# Machine-learning estimates

According to ML-r²SCAN, amorphous SiO₂/HfO₂ with a mixed-oxide dipole layer (75% B, 25% Sm) (remark: a learned potential made the glass; this method failed a lab check; the HfO2 is largely crystalline) has a V_t shift of -0.273 V. According to ML-r²SCAN, amorphous SiO₂/HfO₂ with a mixed-oxide dipole layer (75% C, 25% Al) (remark: a learned potential made the glass; this method failed a lab check; the HfO2 is largely crystalline) has a V_t shift of -0.359 V.